Approximate values: calculated results with some random noise added.

Checked the approximate r²SCAN energy barrier for migration along [0 0 1] for diffusion of interstitial chromium in zircon-type ZrSiO4 (#141, triply positive, unpaired electrons: 3) and got 1.33 eV.
The approximate HSE ΔE_m for 3D migration for diffusion of interstitial ruthenium in zinc blende GaAs (#216, net charge 0, unpaired electrons: 2) (remark: The search reached its limit of time before it had tried every likely hop, so a lower path is likelier than usual) is about 0.93 eV.
For titanium-vacancy-assisted migration of titanium-site gold in C54 TiSi2 (#70), we find the approximate r²SCAN energy barrier for migration along [0 1 1] to be about 4.14 eV.
Modelling diffusion of interstitial tungsten in θ-Al2O3 (#12, doubly positive, unpaired electrons: 2) with approximate r²SCAN, one finds that the energy barrier for migration along [0 1 0] is about 1.07 eV.
For the ΔE_m for 3D migration for Au migration by the interstitial mechanism in Sc2O3 (Ia-3, bixbyite, charge -1) (remark: In r2SCAN a form with the displaced host atom further from the guest, or the host further rearranged, lies up to 0.8 eV below the lowest compact form), the approximate HSE value is 1.4 eV.
Here the ΔE_m for 3D migration for diffusion of interstitial argon in zinc blende CdTe (#216, net charge 0) is given by approximate r²SCAN as about 1.39 eV.
For the ΔE_m for 3D migration of diffusion of interstitial zinc in bixbyite Sc2O3 (#206, doubly positive), approximate r²SCAN yields about 0.90 eV.
The approximate r²SCAN data give the energy barrier for migration along [0 1 0] for diffusion of interstitial palladium in β-Ga2O3 (#12, doubly positive) as 1.20 eV.
The entry for diffusion of interstitial ruthenium in bixbyite In2O3 (#206, doubly positive) (remark: At the highest saddle the closed shell isn't the lowest electronic state; If the spin changes on the way, to 2 unpaired electrons, the barrier in r2SCAN could be as low as 2.16 eV) records the approximate HSE ΔE_m for 3D migration as about 3.0 eV.
Using approximate r²SCAN, we find that the ΔE_m for 3D migration for diffusion of interstitial tantalum in zinc blende ZnTe (#216, singly positive, unpaired electrons: 2) (remark: The search reached its limit of time before it had tried every likely hop, so a lower path is likelier than usual) is 0.9 eV.
Method: approximate HSE; property: ΔE_m for 3D migration; structure: diffusion of interstitial aluminum in cuprite Cu2O (#224, singly positive) (remark: The r2SCAN search in the smaller supercell gave a path whose top lies 0.6 eV above this path's highest saddle in that same cell; r2SCAN's barrier changed by +0.35 eV from the smaller supercell to the larger, so it may not be converged in the cell's size; In r2SCAN a form with the displaced host atom further from the guest, or the host further rearranged, lies up to 0.2 eV below the lowest compact form); value: 0.57 eV.
The approximate r²SCAN value of the energy barrier for migration along [0 0 1] for diffusion of interstitial zirconium in θ-Al2O3 (#12, doubly positive) is about 2.05 eV.
The approximate r²SCAN data give the migration energy in the (0 0 1) plane for oxygen-vacancy-assisted migration of oxygen-site nitrogen in wurtzite BeO (#186, singly positive) as 2.64 eV.
Here the energy barrier for migration along [0 0 1] for diffusion of interstitial ruthenium in α-quartz GeO2 (#152, singly positive, unpaired electrons: 3) is given by approximate r²SCAN as 0.16 eV.
At the approximate HSE level, the energy barrier for migration along [0 0 1] for diffusion of interstitial gallium in α-quartz GeO2 (#152, singly positive) (remark: The lowest form's or the saddle's largest moves, in the smaller cell and then in HSE06, add up to over 0.8 Å, so HSE06's value is less sure) is 0.6 eV.
